# Output of a DFT surrogate for known or invented materials (not simulated directly)

Crystal & Space group & Theory & Result \\
\hline
InCoGe$_2$ & Cmmm & ML-DFT (r2SCAN) & orientation-averaged linear expansion coefficient α(300 K) 13.1 10⁻⁶/K \\
Sc4Sb2O & I4/mmm & ML-DFT (r2SCAN) & orientation-averaged linear expansion coefficient α(300 K) 13.5 10⁻⁶/K \\
NbAlO2 & Pnma & ML-DFT (r2SCAN) & orientation-averaged linear expansion coefficient α(300 K) 5.6 10⁻⁶/K \\
WNiP & Pnma & ML-r2SCAN, quasi-harmonic to first order & r²SCAN orientation-averaged coefficient of linear thermal expansion at 300 K 8.9 10⁻⁶/K \\
NaClO$_4$·2H$_2$O & P-1 & ML-r2SCAN, quasi-harmonic to first order & r²SCAN orientation-averaged coefficient of linear thermal expansion at 300 K 32.1 10⁻⁶/K \\
VTe$_2$ (vanadium ditelluride) & P6$_3$/mmc & ML-r2SCAN+rVV10 & orientation-averaged linear expansion coefficient α(300 K) 11.6 10⁻⁶/K \\
Na$_2$CaCdAs$_2$ & Pmc2$_1$ & ML-r2SCAN+rVV10, quasi-harmonic to first order & r²SCAN orientation-averaged coefficient of linear thermal expansion at 300 K 19.3 10⁻⁶/K \\
Al$_5$C$_3$P & P6$_3$/mmc & ML-DFT (r2SCAN) & orientation-averaged linear expansion coefficient α(300 K) 6.7 10⁻⁶/K \\
La$_2$Mn$_{18}$Cr$_8$Mo$_3$C$_6$ & R-3m & ML-r2SCAN, quasi-harmonic to first order & r²SCAN orientation-averaged coefficient of linear thermal expansion at 300 K 10.0 10⁻⁶/K \\
La2Te3O12 & C2/c & ML-r2SCAN, quasi-harmonic to first order & r²SCAN orientation-averaged coefficient of linear thermal expansion at 300 K 4.7 10⁻⁶/K \\
H27C24N5O6 & P-1 & ML-DFT (r2SCAN) & orientation-averaged linear expansion coefficient α(300 K) 22.5 10⁻⁶/K \\
ordered Hg$_{0.125}$Cd$_{0.875}$Te & F-43m & ML-r2SCAN+rVV10 & orientation-averaged linear expansion coefficient α(300 K) 4.4 10⁻⁶/K \\
NiRuSbO$_6$ & Cmmm & ML-DFT (r2SCAN) & orientation-averaged linear expansion coefficient α(300 K) 5.1 10⁻⁶/K \\
Sr$_3$La$_2$Eu$_3$Cl$_{12}$F$_6$ & I4/mmm & ML-r2SCAN, quasi-harmonic to first order & r²SCAN orientation-averaged coefficient of linear thermal expansion at 300 K 19.9 10⁻⁶/K \\
Sc2InNb2 & P4/mbm & ML-r2SCAN, quasi-harmonic to first order & r²SCAN orientation-averaged coefficient of linear thermal expansion at 300 K 9.4 10⁻⁶/K \\
Ta$_3$Fe$_4$Si$_6$Ni$_6$ & C2/m & ML-r2SCAN, quasi-harmonic to first order & r²SCAN orientation-averaged coefficient of linear thermal expansion at 300 K 8.5 10⁻⁶/K \\
Sr$_4$Ti$_3$In$_2$Rh$_2$N$_7$ & P4/mmm & ML-r2SCAN, quasi-harmonic to first order & r²SCAN orientation-averaged coefficient of linear thermal expansion at 300 K 9.9 10⁻⁶/K \\
Cd2Si & Fm-3m & ML-DFT (r2SCAN) & orientation-averaged linear expansion coefficient α(300 K) 17.5 10⁻⁶/K \\
RhPt$_3$Ga & Cmcm & ML-r2SCAN, quasi-harmonic to first order & r²SCAN orientation-averaged coefficient of linear thermal expansion at 300 K 10.1 10⁻⁶/K \\
Cr$_2$CCl & P6$_3$/mmc & ML-r2SCAN, quasi-harmonic to first order & r²SCAN orientation-averaged coefficient of linear thermal expansion at 300 K 15.3 10⁻⁶/K \\
ordered Hf$_{0.5}$Ti$_{0.5}$O$_2$ & P2$_1$ & ML-r2SCAN, quasi-harmonic to first order & r²SCAN orientation-averaged coefficient of linear thermal expansion at 300 K 7.3 10⁻⁶/K \\
Ce$_2$ThS$_5$ & Pnma & ML-r2SCAN+rVV10, quasi-harmonic to first order & r²SCAN orientation-averaged coefficient of linear thermal expansion at 300 K 10.9 10⁻⁶/K \\
MgMn3Al8O16 & R-3 & ML-r2SCAN, quasi-harmonic to first order & r²SCAN orientation-averaged coefficient of linear thermal expansion at 300 K 6.3 10⁻⁶/K \\
Sr$_2$Li$_2$TaGe$_6$N$_{11}$ & P-1 & ML-r2SCAN, quasi-harmonic to first order & r²SCAN orientation-averaged coefficient of linear thermal expansion at 300 K 7.5 10⁻⁶/K \\